Q: What does an ML model of the study of a defect (r²SCAN, against HSE06's band edges) give for interstitial N in In3GaO6 (Ia-3) (remark: further charges may be stable)?
A: The defect formation energy for a midgap Fermi level, minimized over the allowed atomic chemical potentials is 4.6 eV.

Q: What does ML-DFT (r2SCAN) give for K2Pb3IBrF6 (#129)?
A: The effective mass of a hole (m*h) is 1.1 m_0.

Q: What does ML-r²SCAN with HSE06's shift give for amorphous Ge21B11Te68 (remark: a learned potential made the glass; this method failed a lab check)?
A: The estimated Eg (Tauc) is 0.7 eV.

Q: What does ML-r²SCAN+rVV10 give for Sr2CuO3 (100) (#71)?
A: The ionization energy is 2.9 eV.